# Estimates from a network trained on simulations for materials that may not exist

At the ML-r2SCAN level, crystalline BaSn on amorphous Al2O3 with 2 O/nm² between them (remark: a learned potential made the glass; this method failed a lab check) shows a gate electrode EWF of 3.40 eV.
At the ML model of a learned potential level, non-crystalline Te0.81As0.15Sb0.04 shows a volumetric mass density of 5.78 g/cm3.
At the ML-r2SCAN level, the (213) facet of TiMnPt2 in I4/mmm, tetragonal shows a surface energy per unit area of 2.07 J m-2.
According to ML-r2SCAN, BaLaNbO5 in P21/c has a hole effective mass m_p* of 5.1 mₑ.
At the ML model of the study of adsorption in HSE06 (starting from r2SCAN's structures) level, the (100) surface of SrTi2Al3 in Cmcm shows a H adsorption energy (HSE06) of -0.77 eV.
According to an ML model of a dielectric-dependent hybrid + SOC, a PbSnO3/KTa0.75Nb0.25O3 heterostructure, pseudomorphic on KTaO3(001) (remark: this method failed a lab check) has a ΔE_c (KTa0.75Nb0.25O3 relative to PbSnO3) of -0.24 eV.
At the ML-HSE06 + SOC level, a Ge0.9375Sn0.0625/Si0.625Ge0.25Sn0.125 heterostructure, pseudomorphic on Ge(110) (remark: this method failed a lab check) shows a ΔE_c (Si0.625Ge0.25Sn0.125 relative to Ge0.9375Sn0.0625) of -0.10 eV.
At the ML-r2SCAN+D3 level, amorphous Ge20Sb23Si10Se24Te23 (remark: a learned potential made the glass) shows a predicted bandgap without tail states of 1.18 eV.
According to ML-HSE06 + SOC, Si0.625Ge0.375/Si0.5Ge0.40625Sn0.09375 on InP(001) (remark: this method failed a lab check) has a ΔE_v (Si0.625Ge0.375 relative to Si0.5Ge0.40625Sn0.09375) of -0.06 eV.
According to ML-HSE06 + SOC, GaAs0.6875Sb0.3125/Al0.9375Ga0.0625As on InP(001) (remark: this method failed a lab check) has a ΔE_c (Al0.9375Ga0.0625As relative to GaAs0.6875Sb0.3125) of 0.29 eV.
According to ML-r2SCAN+U, the (10-1) facet of ZnNi3B4O10 in P1, triclinic has a surface energy per unit area of 0.80 J m-2.
At the ML-r2SCAN+rVV10 level, amorphous Hf80Al20 oxynitride with 19% N (remark: a learned potential made the glass) shows a Young's modulus (Y) of 161 GPa.